Estimates from a network trained on simulations for possibly hypothetical materials:

compound, functional, remark, density ρ [g/cc]
a-Ti₆₂Ca₂₂Mo₁₀W₆, ML-DFT-r2SCAN, a learned potential made the glass, 4.47
"melt-quenched amorphous SiO₂-HfO₂ (49 mol% HfO₂, balance SiO₂)", ML-r²SCAN+rVV10, a learned potential made the glass, 5.47
amorphous Ge31Ga4Ba31Se34, ML-r²SCAN+rVV10, a learned potential made the glass, 5.05
melt-quenched amorphous Al₂O₃-SiO₂-TiO₂ (molar ratio 49.3:29.9:20.9), ML-r²SCAN+rVV10, a learned potential made the glass, 3.10
a-Ca₆₀La₄₀, ML-DFT-r2SCAN, a learned potential made the glass, 3.16
melt-quenched amorphous Ga₂O₃-ZnO-SnO₂ (molar ratio 51.5:24.2:24.2), ML-r²SCAN+rVV10, a learned potential made the glass, 5.59
melt-quenched amorphous Se₆₁Ge₃₄As₅, ML-r²SCAN+rVV10, a learned potential made the glass, 4.33
melt-quenched amorphous Si₀.₆₇Al₀.₂₄Zn₀.₀₉O₁.₀₉N₀.₄₇, ML-r²SCAN+rVV10, a learned potential made the glass, 2.90
melt-quenched amorphous Te₆₄As₁₈Sb₁₈, ML-r²SCAN+rVV10, a learned potential made the glass, 5.69
amorphous Hf34In31Al26P9 oxide, ML-r²SCAN+rVV10, a learned potential made the glass, 6.53
melt-quenched amorphous Nb₂O₅-Ta₂O₅-WO₃ (molar ratio 39.3:24.6:36.1), ML-r²SCAN+rVV10, a learned potential made the glass, 5.20
a-Al₇₇Ni₂₃, ML-DFT-r2SCAN, a learned potential made the glass, 4.04
melt-quenched amorphous ZrO₂-Y₂O₃-HfO₂ (molar ratio 74.6:13:12.4), ML-r²SCAN+rVV10, a learned potential made the glass, 5.90
a-Co₇₅Fe₁₇B₈, ML-DFT-r2SCAN, a learned potential made the glass, 8.46
melt-quenched amorphous Ta₂O₅-WO₃ (molar ratio 37.9:62.1), ML-r²SCAN+rVV10, a learned potential made the glass, 6.33
amorphous Si87P13 oxynitride with 68% N, ML-r²SCAN+rVV10, a learned potential made the glass, 2.90
melt-quenched amorphous Si₀.₅₈Al₀.₄₂O₁.₂₈N₀.₃₄, ML-r²SCAN+rVV10, a learned potential made the glass, 2.75
amorphous Zr51N22Al27, ML-DFT-r2SCAN, a learned potential made the glass, 5.48
amorphous Zr63Fe37, ML-DFT-r2SCAN, a learned potential made the glass, 6.91
melt-quenched amorphous Te₈₁Sb₁₀Se₅Ge₄, ML-r²SCAN+rVV10, a learned potential made the glass, 5.71
melt-quenched amorphous HfO₂-Ga₂O₃ (molar ratio 81:19), ML-r²SCAN+rVV10, a learned potential made the glass, 8.29
melt-quenched amorphous Ge₃₇Te₃₃Se₃₀, ML-r²SCAN+rVV10, a learned potential made the glass, 4.92
melt-quenched amorphous Si₀.₈₈Sr₀.₁₂O₀.₉₆N₀.₆₁, ML-r²SCAN+rVV10, a learned potential made the glass, 2.89
amorphous La55Hf24Ge21 oxide, ML-r²SCAN+rVV10, a learned potential made the glass, 6.61